ML estimates for known or invented materials:

When a dilute solid solution of calcium in elemental antimony in R$\bar{3}$m is calculated with ML-r²SCAN+rVV10, the heat of solution from its element is -1.09 eV.

We ran ML-r²SCAN on V$_{\mathrm{Se}}^{0}$ in CZGSe in I$\bar{4}$2m (Se-rich) and found that its defect formation energy is 2.21 eV.

We ran ML-r²SCAN+rVV10 on the Ag(111)/fluorite-type NiSi$_2$(111) interface (remark: this method failed a lab check) and found that its work of separation is 2.01 J/m².

We ran ML-r²SCAN on Ca$_5$O$_{15}$V$_4$ in P321 and found that its electronic permittivity is 4.39.